Estimates, from a fitted model

Columns: ML-estimated high-frequency permittivity; ML-estimated energy of formation [eV per atom]
In₂FeO₀.₀₈S₃.₉₂ is 6.8 -0.70
BaTi₂MnO₇ is 5.3 -3.01
I4₁/a O₄Ti₂Zn is 4.60 -2.84
Cr₂PtS₄ is 12.2 -0.76
Ag₂F₃Tl is 3.65 -1.33
K14Ga4O13 is 2.66 -1.87
Ta₂GeI₆ is 7.1 -0.51
Tb₀.₀₅Y₀.₉₅H₃ is 6.8 -0.63